# Properties predicted by machine learning for materials that may not exist

compound  space group  system  functional  remark  result
monoclinic Si$_{3}$C$_{13}$  P2  neutral vacancy on the carbon sublattice, C-rich conditions  ML-DFT (r2SCAN)  -  defect formation energy 2.23 eV
monoclinic Ta$_{5}$Nb$_{3}$C$_{4}$  P2$_{1}$/m  (102)-oriented surface  ML-DFT (r2SCAN)  -  work function φ 4.01 eV
SrO-doped Nb$_{2}$O$_{5}$ glass (24.6 mol% SrO)  -  -  ML-r²SCAN+rVV10  a learned potential made the glass  dens. 4.35 g/cm³
Ti5Zn16CrCu10  I-43m  -  ML-DFT (r2SCAN)  -  mean linear CTE at 300 K 15.1 ppm/K
orthorhombic Ba$_{2}$Ca$_{5}$Ge$_{2}$Bi$_{10}$Sb$_{2}$  Fdd2  -  ML-hybrid DFT (HSE06)  -  estimated bandgap energy 0.00 eV
CaTb2Se4  P2/m  (31-1) surface  an ML model of the study of adsorption in HSE06 (starting from r²SCAN's structures)  -  ΔE$_{ads}$(CO) at the HSE06 level -0.48 eV
La$_{81}$C$_{11}$N$_{8}$ glass (ρ = 2.320 g/cm³)  -  -  ML-r²SCAN+rVV10  a learned potential made the glass  Young modulus 40.7 GPa
MoW on amorphous HfO$_{2}$, interfacial oxygen 2 nm⁻²  -  -  ML-DFT (r2SCAN)  a learned potential made the glass; this method failed a lab check  effective work function 4.04 eV
Be(0001) on a rhombohedral trifluoride-type AlF$_{3}$(01−12) substrate  -  -  ML-r²SCAN+rVV10 with HSE06 band edges  -  Schottky barrier Φ$_{n}$ 2.52 eV
SmCo3P2  Pmmn, #59  -  ML-DFT (r2SCAN)  4f levels left out  estimated bandgap energy 0.00 eV
HfO$_{2}$-GeO$_{2}$-SiO$_{2}$ glass (38 mol% GeO$_{2}$ and 5 mol% SiO$_{2}$, balance HfO$_{2}$)  -  -  ML-r²SCAN with HSE06's shift  a learned potential made the glass; this method failed a lab check  estimated E$_{Tauc}$ 5.25 eV
Bi$_{2}$SiO$_{5}$(110)/InF$_{3}$(10-14) heterostructure  -  -  ML-r²SCAN+rVV10 with HSE06 band edges  -  valence-band offset (Bi$_{2}$SiO$_{5}$ minus InF$_{3}$) 3.22 eV
Mo4RuAl6C4  Immm  -  ML-DFT (r2SCAN)  -  estimated bandgap energy 0.00 eV
rhombohedral RhCuZnIn  R-3m  -  ML-DFT (r2SCAN)  -  estimated bandgap energy 0.00 eV
ZnTe(001) contacted by ZrNi$_{2}$Ga  -  -  ML-r²SCAN with HSE06 band edges  this method failed a lab check  Schottky barrier Φ$_{n}$ 1.07 eV
orthorhombic CoRu$_{3}$  Pmm2  (010)-oriented surface  ML-DFT (r2SCAN)  -  surface energy 2.73 J m-2
monoclinic CaGe(SO$_{4}$)$_{2}$  C2/m  -  ML-hybrid DFT (HSE06)  -  ε$_{∞}$ 2.83
interface of In$_{x}$Ga$_{1-x}$As (x = 0.4375) with Al$_{0.125}$Ga$_{0.875}$As$_{0.75}$P$_{0.25}$, pseudomorphic on In$_{0.625}$Ga$_{0.375}$P(001)  -  -  ML-HSE06 + spin-orbit coupling  this method failed a lab check  valence-band offset (In$_{0.4375}$Ga$_{0.5625}$As minus Al$_{0.125}$Ga$_{0.875}$As$_{0.75}$P$_{0.25}$) 0.20 eV
interface of β-Al$_{x}$In$_{1-x}$GaO$_{3}$ (x = 0.5) with β-Ga$_{2}$O$_{3}$, pseudomorphic on β-AlGaO$_{3}$(010)  -  -  an ML model of a dielectric-dependent hybrid + spin-orbit coupling  this method failed a lab check  valence-band offset (β-Al$_{0.5}$In$_{0.5}$GaO$_{3}$ minus β-Ga$_{2}$O$_{3}$) 0.30 eV
orthorhombic RbSi$_{3}$As$_{3}$  Pnma  -  ML-DFT (r2SCAN)  -  isotopically pure average lattice thermal conductivity at 300 K (r2SCAN, BTE) 2.50 W/(m K)
GaN(000-1) contacted by Eu  -  -  ML-r²SCAN with HSE06 band edges  this method failed a lab check  Schottky barrier Φ$_{n}$ 1.02 eV
hexagonal BaHfTe$_{2}$  P6$_{3}$/mmc  (10-10)-oriented surface  ML-DFT (PBEsol)  -  work function φ 2.82 eV
Zr3Pt2  P4/mbm  Pt and Zr on each other's sites, charge: 0  ML-DFT (r2SCAN)  -  defect formation energy E$_{form}$ of a closely spaced antisite pair 2.26 eV
C15 ScFe$_{2}$  -  scandium–iron anti-site defect pair, charge: 0  ML-DFT (r2SCAN)  -  defect formation energy E$_{form}$ of a closely spaced antisite pair 1.99 eV
trigonal Ra$_{3}$ZnNb$_{2}$O$_{9}$  P-3m1  -  ML-r²SCANh  -  low-frequency dielectric constant 47.2
stillwellite-type SrBPO$_{5}$  -  -  ML-hybrid DFT (HSE06)  -  ε$_{∞}$ 2.65
monoclinic K$_{2}$Y$_{2}$ZrSe$_{8}$S$_{7}$  C2/m  -  ML-r²SCAN+rVV10  -  estimated bandgap energy 1.39 eV
Ca5S5Si  P-6m2  -  ML-DFT (r2SCAN)  -  bulk modulus B 57 GPa
P63mc MoN(10-11) on F-43m AlP(110)  -  -  ML-r²SCAN+rVV10 with HSE06 band edges  this method failed a lab check  Schottky barrier Φ$_{n}$ 0.62 eV
GeO$_{2}$-Ta$_{2}$O$_{5}$-Y$_{2}$O$_{3}$ glass (molar ratio 78:17.7:4.3)  -  -  ML-DFT (r2SCAN)  a learned potential made the glass  estimated E$_{gap}$ (incl. tail states) 3.84 eV
trigonal Ho$_{3}$Ti$_{6}$SeN$_{10}$  P-3m1  neutral vacancy on the nitrogen sublattice, N-rich conditions  ML-DFT (r2SCAN)  -  defect formation energy 2.02 eV
rhombohedral CaTe  R-3m  strontium at the tellurium position, growth conditions giving the lowest defect formation energy  ML-r²SCAN+rVV10 with HSE06 band edges  further charges may be stable  defect formation energy E^f for a mid-gap Fermi level 2.11 eV